Estimates, from a fitted model

Columns: ML-estimated thermal conductivity [W/(cm K)]; ML-estimated nanoindentation hardness [GPa]
Nd2MnO4 is 0.0284 6.0
K2PdBr6 is 0.0078 0.79
CsRb2Zr3NbSe10 is 0.0057 1.7
RbMn2Cl5 (space group I4/mcm) is 0.0114 0.74
Mg2Sn3HgAs6 is 0.0189 3.1
BaZn4Ge2As6 is 0.0149 4.6
Pb0.4Sn0.6S is 0.0054 0.64
Zn2Ge (space group Fm-3m) is 0.258 3.7